Estimated by a model fitted to DFT

β-silicon carbide, (Ge_Si + Co_i) complex
functional: ML-predicted DFT-HSE06
binding energy of the complex for Ge_Si⁰ + Co_i⁺ → (Ge_Si–Co_i)⁺ (positive = bound): -0.05 eV

monoclinic hafnium oxide, (H_i + Na_i) complex
functional: ML-DFT-HSE06
binding energy of the complex for H_i⁺ + Na_i⁺ → (H_i–Na_i)²⁺ (positive = bound): -0.09 eV

HfZrO4 (Pc), Ag on Hf's site next to interstitial Cr, an ordered alloy
functional: ML-DFT-HSE06
binding energy of the complex for Fermi energy at mid-gap (positive = bound): 2.04 eV